Estimated by a model fitted to DFT

Compound	Method	Remark	Work of separation [J/m^2]
Im-3m Cr(110) deposited on P6_3/mmc CrSb(0001)	ML-r²SCAN+rVV10	-	3.1
Cmce Ga(111) on Immm CsO(011)	ML-r²SCAN+rVV10	this method failed a lab check: work of separation	0.4
Pm-3m LaMg(111) on P63mc BeO(11-20)	ML-r²SCAN+rVV10	this method failed a lab check: work of separation	0.8
F-43m GaSb(100) deposited on F-43m LiAlGe(110)	ML-r²SCAN+rVV10	-	0.8
Ibam Ba2ZnBi2(010) deposited on C222_1 Y3TaO7(010)	ML-r²SCAN+rVV10	-	0.8
TiN(001)/WO3(−101) interface	ML-r²SCAN+rVV10	this method failed a lab check: a work of adhesion's change between two substrates	1.4
Fm-3m ZrB12(100) deposited on Pnma Ca2Sn(001)	ML-r²SCAN+rVV10	this method failed a lab check: work of separation	2.1
Ce(111)/IrO2(101) interface	ML-r²SCAN+rVV10	this method has passed no lab check, and failed one on pairs that react	5.6
Fm-3m VH2(110) deposited on P-3m1 Sb2Te(0001)	ML-r²SCAN+rVV10	-	0.9
Fm-3m Au(100) deposited on P6/mmm SrAg5(10-10)	ML-r²SCAN+rVV10	-	2.4
I-43d Y2C3(110) deposited on Fm-3m SrF2(110)	ML-r²SCAN+rVV10	this method failed a lab check: work of separation	1.4
Pmn2_1 Cu2CdSiS4(010) deposited on P-3m1 SnS2(0001)	ML-r²SCAN+rVV10	-	0.3